# Machine-learning estimates for real and hypothetical materials (not first-principles results)

[ML-r²SCAN+U] CuNiBiO6 (space group P4_2nm, no. 102): largest spin moment within a sphere = 1.45 μB
[ML-DFT-r2SCAN] CrMnRh4Ga2 (space group P4/mmm): largest spin moment within a sphere = 3.85 μB
[ML-DFT-r2SCAN] CaBi6Te6Ru2O9 (space group Cm): largest spin moment within a sphere = 0.70 μB
[ML-DFT-r2SCAN] EuAl3Fe4Si2Pd2 (space group P2/m, no. 10): largest spin moment within a sphere = 6.40 μB
[ML-DFT-r2SCAN] MnCr2MoB4 (space group Pmm2, no. 25): largest spin moment within a sphere = 2.36 μB
[ML-DFT-r2SCAN] PtCo2 (space group Cmcm, no. 63): largest spin moment within a sphere = 2.08 μB
[ML-DFT-r2SCAN] Al5CrSc (space group P4/mmm, no. 123): largest spin moment within a sphere = 2.75 μB
[ML-r²SCAN+U] CaCrS2O8 (space group P-3m1, no. 164): largest spin moment within a sphere = 3.13 μB
[ML-r²SCAN+U+rVV10] Fe2CuI8 (space group C2/m, no. 12): largest spin moment within a sphere = 3.83 μB
[ML-DFT-r2SCAN] RhFeHf4 (space group I422, no. 97): largest spin moment within a sphere = 1.13 μB
[ML-DFT-r2SCAN] Os2Re (space group Cmcm, no. 63): largest spin moment within a sphere = 0.48 μB
[ML-r²SCAN+U] RuLaSeO6 (space group P-31c, no. 163): largest spin moment within a sphere = 0.99 μB
[ML-DFT-r2SCAN] Zr2PdCu6 (space group P-3m1): largest spin moment within a sphere = 0.27 μB
[ML-DFT-r2SCAN] SrMnBO5 (space group P-1): largest spin moment within a sphere = 2.03 μB
[ML-DFT-r2SCAN] Ni3VSe (space group Pnma, no. 62): largest spin moment within a sphere = 1.19 μB
[ML-DFT-r2SCAN] NpNa2Se3 (space group C2/m, no. 12): largest spin moment within a sphere = 3.10 μB
[ML-r²SCAN+U] Fe3CsP3O8F6 (space group C2/c, no. 15): largest spin moment within a sphere = 3.50 μB
[ML-DFT-r2SCAN] CoLa2Ge2 (space group C2/m, no. 12): largest spin moment within a sphere = 1.56 μB
[ML-DFT-r2SCAN] NpVNb (space group Amm2, no. 38): largest spin moment within a sphere = 3.00 μB
[ML-DFT-r2SCAN] PdCu2SiS4 (space group I-42m, no. 121): largest spin moment within a sphere = 0.36 μB
[ML-r²SCAN+rVV10] MnLa2S5 (space group C2/m): largest spin moment within a sphere = 3.26 μB
[ML-DFT-r2SCAN] Cr2P3N (space group P2/m, no. 10): largest spin moment within a sphere = 1.93 μB
[ML-DFT-r2SCAN] CrHf12LaN16 (space group C2/m, no. 12): largest spin moment within a sphere = 2.60 μB
[ML-DFT-r2SCAN] GaCo2MnN (space group C2/m, no. 12): largest spin moment within a sphere = 2.72 μB
[ML-DFT-r2SCAN] Zn9Cr2Mo (space group P-6m2, no. 187): largest spin moment within a sphere = 3.30 μB
[ML-DFT-r2SCAN] Pd3Al2MnTi3 (space group Ibam, no. 72): largest spin moment within a sphere = 2.14 μB
[ML-r²SCAN+U+rVV10] Mn3LaCs6GeO10 (space group Cm, no. 8): largest spin moment within a sphere = 3.78 μB
[ML-r²SCAN+U] MoGa2MnO8 (space group Cmmm, no. 65): largest spin moment within a sphere = 2.59 μB
[ML-DFT-r2SCAN] TiFeZnTe4 (space group Imma, no. 74): largest spin moment within a sphere = 3.32 μB
[ML-r²SCAN+U] MgNiTiO4 (space group Imma): largest spin moment within a sphere = 1.71 μB
[ML-r²SCAN+U] Mo2Fe2Ba3O12 (space group P1, no. 1): largest spin moment within a sphere = 3.92 μB
[ML-DFT-r2SCAN] NdCrMn (space group I212121) (remark: 4f moments left out): largest spin moment within a sphere = 3.73 μB